ML estimates (not first-principles results)

CaTiSb2 (Fd-3m, #227), (100) surface | ML-r2SCAN meta-GGA | workfunction 4.21 eV